Neural-network predictions for real and hypothetical materials.

* Y2ZnAs2Se in R3m: ML-r2SCAN+rVV10 conduction-band effective mass 0.4 m0
* CuAlTeSe in P2221: ML-r2SCAN+rVV10 conduction-band effective mass 0.18 m0
* MgAs2O4 in P42/mbc: ML-r2SCAN+U conduction-band effective mass 1.0 m0
* Nd4Re2O11 in P42/n: ML-r2SCAN+rVV10 conduction-band effective mass 5 m0
* Sr4Be3Cu4S6O5 in P21: ML-DFT (r2SCAN) conduction-band effective mass 2.1 m0
* Ni3(PO4)2 in Cmce: ML-r2SCAN+U conduction-band effective mass 12 m0
* BaHfTaAsO8 in P-1: ML-DFT (r2SCAN) conduction-band effective mass 1.5 m0
* K2SnF7 in C2/c: ML-DFT (r2SCAN) conduction-band effective mass 21 m0
* Sr2FeCrO5 in Pmc21: ML-r2SCAN+U+rVV10 conduction-band effective mass 9 m0
* C4O2SBr4 in C2/c: ML-r2SCAN+rVV10 conduction-band effective mass 3 m0
* Ba2AsI in R-3m: ML-r2SCAN+rVV10 conduction-band effective mass 0.4 m0
* Nb2V3Pb5O20 in R3: ML-r2SCAN+U conduction-band effective mass 2.2 m0